P63/mmc Ti(0001) on F-43m CdS(110); ML-r2SCAN+rVV10 (remark: this method failed a lab check); work of separation W$_{sep}$: 2.68 J/m2
CdS(11-20) [P6$_3$mc]/CsPbBr$_3$(010) [Pnma] interface; ML-r2SCAN+rVV10 (remark: this method failed a lab check); work of separation W$_{sep}$: 0.47 J/m2
TaAs$_2$(10-1) [C2/m]/AlTaO$_4$(010) [Pbcn] interface, fit 2; ML-r2SCAN+rVV10 (remark: this method failed a lab check); work of separation W$_{sep}$: 0.52 J/m2
Ta(111) [Im-3m]/BaTe(100) [Fm-3m] interface; ML-r2SCAN+rVV10 (remark: this method failed a lab check); work of separation W$_{sep}$: 1.28 J/m2
RuO$_2$(100) [P4$_2$/mnm]/CaF$_2$(111) [Fm-3m] interface; ML-r2SCAN+rVV10 (remark: this method failed a lab check); work of separation W$_{sep}$: 0.90 J/m2
Ba$_2$ZrS$_4$(001) [I4/mmm]/BAs(110) [F-43m] interface; ML-r2SCAN+rVV10 (remark: this method failed a lab check); work of separation W$_{sep}$: 0.50 J/m2
TbHg(111) [Pm-3m]/Al$_2$O$_3$(01-12) [R-3c] interface; ML-r2SCAN+rVV10 (remark: this method failed a lab check); work of separation W$_{sep}$: 1.63 J/m2
CaWO$_4$(001) [I4$_1$/a]/Sr$_2$Ga$_2$O$_5$(001) [P2$_1$/c] interface; ML-r2SCAN+rVV10 (remark: this method failed a lab check); work of separation W$_{sep}$: 1.08 J/m2
Pm-3m YbIn(111) on Im-3m Fe(110), fit 2; ML-r2SCAN+rVV10 (remark: this method failed a lab check); work of separation W$_{sep}$: 2.79 J/m2
Pd$_7$Se$_2$(001) [P2$_1$/c]/ZnGeN$_2$(010) [Pna2$_1$] interface; ML-r2SCAN+rVV10 (remark: this method failed a lab check); work of separation W$_{sep}$: 1.88 J/m2
Pd(111) [Fm-3m]/IrP$_3$(100) [Im-3] interface; ML-r2SCAN+rVV10 (remark: this method failed a lab check); work of separation W$_{sep}$: 3.15 J/m2
InGaP$_2$(100) [P-4m2] [zincblende (110)]/AlAsO$_4$(01-12) [P3$_1$21] interface; ML-r2SCAN+rVV10 (remark: this method failed a lab check); work of separation W$_{sep}$: 1.04 J/m2